Neural-network predictions for real and hypothetical materials (not first-principles results)

[ML-r2SCAN+U] NiSr2F6 [P42/mnm, No. 136]: hole mass = 27.9 m_e
[ML-DFT-r2SCAN] GaPdRhHf [I-4m2, No. 119]: bulk modulus = 190 GPa
[ML-r2SCAN with hybrid band edges] 4H-SiC–amorphous Si0.6As0.4O2.2 interface (remark: a learned potential made the glass; this method failed a lab check): electron barrier = 2.03 eV
[ML-DFT-HSE06] Ag2Cu2Si [Fmm2, No. 42]: predicted band gap = 0.00 eV
[ML-r2SCAN+rVV10] Ca2Co2B7C21 [P21], (10-1) surface: surface energy = 1.78 J/m²
[ML-DFT-r2SCAN] TaSiAl [Imma, No. 74], Al_Si–Si_Al double antisite, charge: 0: energy to exchange two nearby atoms = 0.36 eV
[ML-DFT-HSE06] YSbO3 [P21/c]: predicted band gap = 3.75 eV
[ML-r2SCAN+rVV10] C7H13Cl2N3OPd [P-1, No. 2]: mean electron mass = 10.5 electron masses
[ML-r2SCAN+rVV10] a-ScO1.128N0.248 (remark: a learned potential made the glass): density = 3.83 g/cm³
[ML-DFT-r2SCAN] Lu2MgWO4N2 [P21]: bulk modulus = 169 GPa
[ML-r2SCAN+rVV10 with HSE06 band edges] YPSe3S [P-1, No. 2], I substituting for Se, in the growth that favours it most (remark: further charges may be stable): formation energy with Fermi level in mid gap = 1.45 eV
[ML-DFT-r2SCAN] amorphous Cu84Ti16 alloy (remark: a learned potential made the glass): formation energy = 0.03 eV/atom
[ML-DFT-r2SCAN] amorphous 46Al2O3–42Y2O3–12Sc2O3 (mol%) (remark: a learned potential made the glass): formation energy = -3.45 eV/atom
[ML-r2SCAN+D3] a-S34Al30Se15Te21 (remark: a learned potential made the glass): formation energy = -0.68 eV/atom
[ML-r2SCAN+rVV10] LiCuSe [F-43m]: mean linear thermal expansion at 300 K = 22.7 ppm/K
[ML-r2SCAN+U] NaCrSiGeO6 [P-1]: bulk modulus = 128 GPa
[ML-DFT-r2SCAN] LiFeMnTa [F-43m, No. 216]: shear modulus = 70 GPa
[ML-r2SCAN with HSE06 band edges] 3C-SiC(001) contacted by YPt2 (remark: this method failed a lab check): electron barrier = 0.66 eV
[ML-r2SCAN+rVV10 with HSE06 band edges] MgAl2O4(100) (Fd-3m)/AgCl(100) (Fm-3m) heterointerface: valence offset (film less substrate) = -1.60 eV
[ML-r2SCAN+U+rVV10] Tl2ZnBr5 [I4mm]: mean electron mass = 1.94 electron masses
[ML-r2SCAN with hybrid band edges] amorphous SiTiO4 on monolayer WSe2 (remark: a learned potential made the glass; this method failed a lab check): electron barrier = 0.30 eV
[ML-r2SCAN+rVV10] LuPS4 [P21/c], (11-1) surface: ionization potential = 6.61 eV
[ML-HSE06 + SOC] In0.125Ga0.875As0.125P0.875/CdS1−xSex (x = 0.4375), coherently strained to (001)-oriented In0.25Al0.75Sb (remark: this method failed a lab check): electron barrier from the first layer into the second = 0.01 eV
[an ML model of a dielectric-dependent hybrid + SOC] LaScxIn1−xO3 (x = 0.5)/K0.5Na0.5Ta0.75Nb0.25O3, coherently strained to (001)-oriented Ba0.5Sr0.5Zr0.75Sn0.25O3 (remark: this method failed a lab check): electron barrier from the first layer into the second = -2.82 eV
[ML-DFT-HSE06] Lu2O4 [C2/m, No. 12]: electronic permittivity = 3.71
[ML-DFT-r2SCAN] RbIrTeO6 [P312]: mean linear thermal expansion at 300 K = 9.5 ppm/K
[ML-r2SCAN+rVV10 with HSE06 band edges] NbAg3S4 [P-43m, No. 215], Cu interstitial (remark: further charges may be stable): transition level above valence band (0/-1) = 2.25 eV
[ML-HSE06 + SOC] GaAs/InxGa1−xP (x = 0.5625), coherently strained to (001)-oriented InP (remark: this method failed a lab check): hole barrier from the first layer into the second = 0.44 eV
[ML-r2SCAN+rVV10] Mo3Sr3Se12S4 [C2/m, No. 12] (remark: without LO-TO splitting): top optical phonon = 454 cm⁻¹
[ML-DFT-r2SCAN] ZnMo4Ir5Pt5Rh [Pbam]: predicted band gap = 0.00 eV
[ML-DFT-r2SCAN] ZnGa2O4 [Ama2, No. 40]: static permittivity = 8.3
[ML-DFT-r2SCAN] a-Co58B23Si19 (remark: a learned potential made the glass): density = 7.29 g/cm³